{"formula": "LaSCl", "sg": "Pnma", "xc": "ML-HSE06", "estimated band gap [eV]": 3.2}